Approximate values: calculated results with some random noise added.

The predicted ΔSBH for electrons for sample 8 of an amorphous Ti₀.₅₀Si₀.₅₀ contact to Si with C inserted in a void within the film (site 2, without neighbours), using approximate r²SCAN (VASP, relaxed), is about 0.0 eV.
According to approximate PBE0, the metastable (2+/+) CTL above the VBM for yttrium replacing aluminum complexed with nitrogen replacing oxygen (YAl–NO) in sapphire (aluminium oxide) equals about 1.0 eV.
The short answer is that the approximate PBE0 pairing energy (energy cost of separating the pair) for (Fe_{Ga}-Sn_{Ga})[0] from Fe_{Ga}[−] + Sn_{Ga}[+] for tin replacing gallium complexed with iron replacing gallium (SnGa–FeGa) in monoclinic gallia is about 0.5 eV.
The short answer is that the approximate HSE06 acceptor ionization energy (0/−) for S on O's site in α-quartz SiO2 (P3221) (remark: at or just beyond a band edge in HSE06) is 8.3 eV.
Note that the approximate r²SCAN+rVV10 with HSE06 band edges Schottky barrier Φn for the Ti(101̄0)/monolayer HfSe₂ contact (remark: the sheet didn't stay whole; this method failed a lab check: a barrier's change between two contacts, against spectra) is about 0.33 eV.
Note that the approximate r²SCAN+rVV10 with HSE06 band edges valence band discontinuity ΔEv (positive if higher in WSSe) for HfSSe/WSSe bilayer (remark: this method failed a lab check: barrier for holes) is 0.6 eV.
For scandium replacing hafnium complexed with fluorine replacing oxygen (ScHf–FO) in HfZrO₄ (hafnium zirconate) (Pc, ordered alloy phase), the approximate HSE06 pairing energy (energy cost of separating the pair) for Fermi energy at mid-gap is 0.2 eV.
As for the interface of InSb₀.₈₁₂₅As₀.₁₈₇₅ with InSb₀.₆₈₇₅As₀.₃₁₂₅, pseudomorphic on In₀.₈₁₂₅Al₀.₁₈₇₅Sb(001) (remark: a layer has next to no gap), the valence band discontinuity ΔEv (positive if higher in InAs₀.₁₈₇₅Sb₀.₈₁₂₅) with approximate HSE06 + SOC comes out at -0.15 eV.
In the approximate r²SCAN description of substitutional C on the As or P site at the In₀.₅Al₀.₅As/InP(001) heterointerface (at a coverage of 1.43 × 10¹⁴ atoms cm⁻²), the segregation energy from bulk InP is -0.3 eV.
Approximate HSE06 | B on Si's site next to a vacancy of N in beta-Si3N4 (P63/m) (remark: B_Si–v_N(-2) has rearranged away from the named sites) | metastable (−/2−) CTL above the VBM | 4.90 eV
The entry for Sn substituting for Ge or Si at the Si/Si₀.₇₅Ge₀.₂₅(001) interface (at a coverage of 1.66 × 10¹⁴ atoms cm⁻²) (remark: the alloy is an ordered stand-in) records the approximate HSE06 band offset shift (Si − Si₀.₇₅Ge₀.₂₅) as 0.01 eV.
